Machine-learning estimates, not calculations

ML-estimated HSE06 gives Sn on the C sublattice as a nearest neighbour of a single O atom replacing C in β-SiC a binding energy of the pair in charge state 0 of 1.32 eV.

ML-estimated HSE06 predicts that Ni on Al's site next to Ta on Al's site in θ-Al2O3 has a binding energy (positive if they attract) (Fermi level at the conduction band's bottom) of 0.35 eV.

estimated HSE06 predicts that a complex of Fe on the Hf site and a H_i interstitial in monoclinic HfO2 in P21/c (remark: shallow levels aren't counted) has a +1/0 level relative to the VBM of 0.86 eV.

surrogate HSE06 predicts that substitutional boron on the silicon sublattice paired with a Nb_Si substitution in orthorhombic Si2N2O has an association energy for B_Si(-1) + Nb_Si(0) → B_Si–Nb_Si(-1) of 0.38 eV.

ML-estimated HSE06 gives Be substituting for Ge next to a Na interstitial in quartz-type GeO2 (remark: shallow levels aren't counted) a depth of the 0/-1 level below the CBM of 3.51 eV.

surrogate HSE06 gives a nearest-neighbor pair of gallium in place of one silicon atom and boron at a silicon site in silicon (remark: shallow levels aren't counted) an energy of the 0/-1 transition below the conduction band bottom of 0.93 eV.

ML-estimated HSE06 predicts that interstitial Cu beside interstitial Cl in bulk 2H-MoS2 has a binding energy (positive if they attract) (between neutral defects) of 0.92 eV.

surrogate HSE06 gives the first-neighbour pair formed by a vacancy left by a missing Zr atom and Y on the Zr sublattice in Hf0.5Zr0.5O2 in hafnia's polar orthorhombic form, with Hf and Zr in alternate (001) planes (remark: shallow levels aren't counted) a -1/-2 charge-state transition energy above the VBM of 1.81 eV.

ML-estimated HSE06 predicts that the 1NN complex of substitutional Ag on the Ga site with Li at an interstitial site in wurtzite GaN has a binding energy (positive if they attract) (Fermi level at the conduction band's bottom) of 1.43 eV.

ML-predicted HSE06 predicts that the nearest-neighbour configuration of one Cl atom in place of a host O atom and the V_Ti defect in anatase TiO2 in I41/amd has an energy gain upon Cl_O(+1) + v_Ti(-2) → Cl_O–v_Ti(-1) of 1.98 eV.

ML-HSE06 predicts that Y occupying one Cu site next to Y occupying one Cu site in cuprite (Cu2O) has a charge-neutral pair binding energy of 0.46 eV.

ML-HSE06 gives an empty B lattice site and substitutional Zn on the B site on neighbouring sites in cubic BN a neutral binding energy of 1.66 eV.

surrogate HSE06 predicts that interstitial Cu beside a Ba atom occupying a Zr site in baddeleyite (ZrO2) has a binding energy (positive if they attract) (Ba_Zr(-2) + Cu_i(+2) → Ba_Zr–Cu_i(0)) of 1.02 eV.

surrogate HSE06 gives one C atom in place of a host O atom with the Co_i defect as its nearest neighbour in β-Ga2O3 a binding energy, neutral complex from neutral partners of 1.77 eV.

ML-r2SCAN gives P on interstitial sites [0] in zinc-blende GaAs a migration energy of 0.7 eV.

ML-r2SCAN predicts that Te_Rh with a neighbouring V_Rh in Rh (fcc) has a long-range migration barrier of 1.88 eV.

estimated r2SCAN gives interstitially diffusing N [-1] in GaP (zinc-blende) a rate-limiting migration barrier of 1.49 eV.

ML-HSE06 gives a complex of Cl substituting for O and a Cu atom at an interstitial site in zincite (ZnO) a binding energy (positive if they attract) (between neutral defects) of -0.44 eV.

ML-estimated HSE06 gives Na on In's site next to Sn on In's site in cubic In2O3 an energy gain upon Na_In(-2) + Sn_In(+1) → Na_In–Sn_In(-1) of 0.89 eV.

ML-predicted r2SCAN predicts that Zn_int [+1] in C (diamond-cubic) has a migration barrier of 0.9 eV.

ML-HSE06 gives the Sc_Ce-Ce_i complex in ceria (CeO2) in Fm-3m a binding energy of the +3 complex of 1.03 eV.

ML-estimated HSE06 gives Ge on Cd's site next to P on Cd's site in zinc-blende CdTe (remark: shallow levels aren't counted) a thermodynamic charge transition level (+3/+1) from the valence band of 0.58 eV.

ML-HSE06 gives a complex of a nitrogen atom occupying an oxygen site and a Zn_Ga substitution in InGaZnO4 in P2/m (an ordered alloy) (remark: shallow levels aren't counted) a CBM-referenced depth of ε(+3/-1) of 1.37 eV.

estimated HSE06 gives a beryllium interstitial next to an extra, interstitial carbon atom in β-Si3N4 a binding energy (positive if they attract) (Be_i(+2) + C_i(-1) → Be_i–C_i(+1)) of 3.44 eV.

ML-HSE06 gives a complex of substitutional Na on the Zn sublattice and an extra, interstitial N atom in sphalerite (ZnS) a binding energy for E_F pinned at mid-gap of 0.12 eV.

surrogate HSE06 predicts that the Be_Sn-H_i pair in rutile SnO2 has an energy released by the reaction Be_Sn(-2) + H_i(+1) → Be_Sn–H_i(-1) of 1.72 eV.

ML-HSE06 gives a vacancy left by a missing O atom with one Cd atom in place of a host Sc atom as its nearest neighbour in bixbyite Sc2O3 a fixed-charge binding energy for Cd_Sc(0) + v_O(+2) → Cd_Sc–v_O(+2) of 0.58 eV.

ML-estimated HSE06 predicts that Al substituting for Si adjacent to a single Ni atom replacing Si in HfSiO4 in I41/amd (remark: shallow levels aren't counted) has a thermodynamic +1/0 level above the valence band of 0.67 eV.

surrogate r2SCAN predicts that Na migration by the interstitial mechanism in Y2O3 in Ia-3 (bixbyite, charge +1) has a migration energy of 1.36 eV.

ML-HSE06 gives gallium at a silicon site next to palladium at a silicon site in SiGe, ordered as zinc blende (the real alloy is random) (remark: shallow levels aren't counted) a transition level above valence band (-1/-2) of 0.76 eV.

ML-r2SCAN predicts that F substituting Al and migrating via a Al vacancy in fcc Al has a migration barrier of 1.05 eV.